compound	symmetry	case	method	remark	result
Bi(0001) on CaTiO3(001) (orthorhombic perovskite structure)	-	-	ML-r2SCAN+rVV10 with HSE06 band edges	-	electron barrier height 0.7 eV
BaO$_{2}$C$_{2}$N$_{2}$	C2/c, monoclinic	-	ML-HSE06 hybrid DFT	-	ε$_{inf}$ 2.9
Bi$_{16}$Cu$_{8}$Mg$_{7}$LiCl$_{40}$	C2/c, monoclinic	-	ML-r2SCAN+rVV10	-	predicted band gap 0.1 eV
CaPtAs2O5	Cmc21	-	ML-r2SCAN meta-GGA	-	predicted band gap 1.7 eV
PtCoRh$_{2}$	Fm$\bar{3}$m, cubic	(110) slab	ML-r2SCAN meta-GGA	-	work function Φ 4.9 eV
Cs4Rb3NaBr8	R-3m	(10-11) surface	ML-r2SCAN+rVV10	-	ionization energy 5.5 eV
AlCl4	Cmmm	-	ML-HSE06 hybrid DFT	-	predicted band gap 4.0 eV
Cr$_{2}$Ba$_{3}$N$_{5}$F$_{2}$	I4/mmm, tetragonal	-	ML-r2SCAN meta-GGA	-	plasma frequency ω$_{p}$ 2.0 eV
Hf$_{3}$Na$_{2}$O$_{7}$	P2$_{1}$/m, monoclinic	-	ML-r2SCAN meta-GGA	-	ion-clamped dielectric constant (r²SCAN) 3.5
a-As$_{7}$Sb$_{6}$Se$_{87}$ (at.%)	-	-	ML-r2SCAN+rVV10	a learned potential made the glass	elastic modulus (E) 13 GPa
Cu$_{3}$La$_{3}$Sb$_{4}$	I$\bar{4}$3d, cubic	Sb$_{\mathrm{i}}$ center	ML-HSE06 hybrid DFT	further charges may be stable	(+/0) CTL above the VBM 0.5 eV
film of Ni(001) on pseudobrookite-structured Ta$_{3}$N$_{5}$(011)	-	-	ML-r2SCAN+rVV10	this method failed a lab check	interface separation energy 2.3 J m⁻²
a-Be$_{2}$Ta$_{2}$O$_{7}$ in contact with 4H-SiC	-	-	ML-r2SCAN with hybrid band edges	a learned potential made the glass; this method failed a lab check	conduction band step from 4H-SiC to Be$_{2}$Ta$_{2}$O$_{7}$ 0.5 eV
Mo$_{2}$EuLiO$_{8}$	C2/m, monoclinic	-	ML-r2SCAN meta-GGA	-	isotope-pure κ$_{ph}$ at T = 300 K, averaged over directions (BTE, r2SCAN) 1.7 W/(m·K)
SiO$_{2}$(110) [I$\bar{4}$2d] deposited on orthorhombic SrBi$_{2}$Ta$_{2}$O$_{9}$(100)	-	-	ML-r2SCAN+rVV10	this method failed a lab check	work of separation per unit area 2.3 J m⁻²
GaLa$_{6}$Te$_{5}$	C2/m, monoclinic	-	ML-r2SCAN+rVV10	-	plasma frequency ω$_{p}$ 3.3 eV
Cd$_{3}$Ti deposited on a-HfSiO$_{4}$, interfacial oxygen 7 nm⁻²	-	-	ML-r2SCAN meta-GGA	a learned potential made the glass	unrelaxed work of adhesion 2.2 J m⁻²
single-layer α-In$_{2}$Se$_{3}$ (tetrahedral In down) supported on Pd(110)	-	-	ML-r2SCAN+rVV10 with HSE06 band edges	this method failed a lab check	electron barrier height 0.5 eV
monolayer MoSe2 on W(111)	-	-	ML-r2SCAN+rVV10	-	rigid work of separation 1.7 J m⁻²
Ag host with Mg solute at T = 600 K	-	-	ML-r2SCAN meta-GGA	-	free energy of grain boundary segregation -0.1 eV
langbeinite-type Mo$_{3}$Mg$_{2}$Tl$_{2}$O$_{12}$	-	V$_{\mathrm{Tl}}$ center	ML-r2SCAN with HSE06 band edges	further charges may be stable	(0/−) CTL above the VBM 1.3 eV
Al$_{6}$RhRu$_{5}$	Cmmm, orthorhombic	(010) slab	ML-r2SCAN meta-GGA	-	work function Φ 4.7 eV
β-Al1.25In0.25Ga0.5O3/β-Al0.75In0.5Ga0.75O3 on β-Al0.5Ga1.5O3(−201)	-	-	an ML model of a dielectric-dependent hybrid with spin–orbit coupling	this method failed a lab check	valence band step from β-Al$_{0.75}$In$_{0.5}$Ga$_{0.75}$O$_{3}$ to β-Al$_{1.25}$In$_{0.25}$Ga$_{0.5}$O$_{3}$ -0.4 eV
MgNa$_{2}$Br$_{4}$	Cmmm, orthorhombic	(110) slab	ML-r2SCAN meta-GGA	-	ionization energy 6.8 eV
Cr2SF3	R-3m	-	ML-r2SCAN+U	-	K$_{0}$ 46 GPa
amorphous Nb49Al43La8 oxide	-	-	ML-r2SCAN with HSE06's shift	a learned potential made the glass; this method failed a lab check	predicted Tauc bandgap E$_{g}$ 4.4 eV
a-Si$_{0.64}$Al$_{0.36}$O$_{0.799}$N$_{0.681}$	-	-	ML-r2SCAN with HSE06's shift	a learned potential made the glass; this method failed a lab check	predicted Tauc bandgap E$_{g}$ 5.2 eV
barium titanium trisulfide	Pnma, orthorhombic	(201) slab, from the bulk band edges	ML-r2SCAN meta-GGA	-	ionization energy 5.4 eV
Fe$_{2}$AgF$_{7}$	Imma, orthorhombic	-	ML-r2SCAN meta-GGA	-	ΔE$_{f}$ -2.3 eV atom⁻¹
In$_{x}$Ga$_{1-x}$As (x = 0.5)/Al$_{x}$Ga$_{1-x}$As (x = 0.25), (001) orientation, at the in-plane lattice constant of GaAs	-	-	ML-HSE06 with spin–orbit coupling	this method failed a lab check	valence band step from Al$_{0.25}$Ga$_{0.75}$As to In$_{0.5}$Ga$_{0.5}$As 0.3 eV
GaP/Si$_{1-x}$Ge$_{x}$ (x = 0.46875), (110) orientation, at the in-plane lattice constant of InP	-	-	ML-HSE06 with spin–orbit coupling	this method failed a lab check	valence band step from Si$_{0.53125}$Ge$_{0.46875}$ to GaP -0.4 eV
Fm-3m Ni(100) on F-43m BeSe(110)	-	-	ML-r2SCAN+rVV10	this method failed a lab check	work of separation per unit area 1.7 J m⁻²